Estimates, from a fitted model

# ML-estimated unit-cell parameter a [ångströms]; ML-estimated bulk modulus [GPa]; ML-estimated Debye characteristic temperature [K]; ML-estimated volume per atom [Å^3]
Ag0.92Au0.08CrSe2 (R3m, rhombohedral): 3.925 60 174 21
CoCuNdO5Sr (P4/mmm, tetragonal): 3.780 120 414 12.2
InGaSe3 (P61): 6.92 35.5 204 27
V2Ge0.83As0.17C (P63/mmc, hexagonal): 3.078 197 546 11.8
SiSnSr (P63/mmc, hexagonal): 4.382 45.2 266 28
La3.85Pr0.15RuMg (F-43m): 14.88 45.9 161 30
PbRh2Pt (Fm-3m): 5.424 195 226 15.9
Cu6OS8V (P-4m2, tetragonal): 7.25 60 278 18.2
GeLiS2 (R-3m, rhombohedral): 4.473 39.9 319 18.8
La10S19 (P42/n, tetragonal): 6.225 74 314 23
CoInLa3Se7 (P63, hexagonal): 10.69 51 216 26
CuP2Tm (P4/nmm, tetragonal): 3.736 111 312 16.5
Ni3Sc5 (P63/mcm, hexagonal): 7.96 85 306 18.5
V3Ti7B8 (P6/mmm): 4.516 210 863 10.7
Sm0.18Ho2.82Al2 (P42/mnm): 9.95 63 250 25
CGe2S (P63/mmc, hexagonal): 4.152 38.7 283 18.0
CFe2Si (P63/mmc, hexagonal): 3.223 189 575 10.0
CdCu2Sn0.92Ge0.08S4 (I-42m): 5.559 68 272 21
GaSb0.6As0.4 (F-43m, cubic): 5.837 65 294 26
Ca3.27Gd0.73Bi3 (I-43d): 9.91 41.3 192 32
MgPt (Pm-3m, cubic): 3.011 135 296 15.4
Sr0.99Ba0.01Au5 (P6/mmm, hexagonal): 5.589 102 183 21
ErMg5Pd (P4/mmm, tetragonal): 7.28 53 303 22
Ca0.1Sr0.9B6 (Pm-3m): 4.344 163 802 10.6
B3CCa4Co3O15 (P63, hexagonal): 10.23 119 532 10.7
Sr2CuGa12 (P4/nbm): 8.35 61 289 20
Rh0.98Mg0.02 (Fm-3m, cubic): 4.413 265 490 13.8
BeS4Tm2 (Fd-3m, cubic): 10.50 80 298 21
Y3CuSiTe7 (P63): 10.48 45.9 207 28
AuCuSb3 (I4mm, tetragonal): 4.511 67 189 23
KO8Ti3Y (R-3, rhombohedral): 8.29 120 510 12.8
Mg2.97Mn0.03Sb0.99BiSe0.01 (P-3m1, trigonal): 4.681 43.2 192 27